{"compound": "Sb4(P2Se6)3", "space_group": "P21/c, No. 14", "system": "hydrogen at an interstitial site, growth conditions giving the lowest defect formation energy", "method": "ML-r2SCAN+rVV10 with HSE06 band edges", "remark": "further charges may be stable", "ΔH_f (E_F = E_VBM + E_g/2) [eV]": 1.19}
{"compound": "Mg2SnGeSb4", "space_group": "I-4, No. 82", "system": "vacant antimony site, growth conditions giving the lowest defect formation energy", "method": "ML-r2SCAN with HSE06 band edges", "remark": "further charges may be stable", "ΔH_f (E_F = E_VBM + E_g/2) [eV]": 1.84}
{"compound": "Y3IrO6", "space_group": "R-3", "system": "Zr on Y's site", "method": "an ML model of the study of a defect (r2SCAN, against HSE06's band edges)", "remark": "further charges may be stable", "ΔE_f of the defect at midgap under optimal growth conditions for its formation [eV]": 2.07}
{"compound": "CsCr3S5", "space_group": "C2/m", "system": "Cs vacancy, in the growth that favours it most", "method": "ML-r2SCAN+rVV10 with HSE06 band edges", "remark": "further charges may be stable", "ΔH_f (E_F = E_VBM + E_g/2) [eV]": 0.40}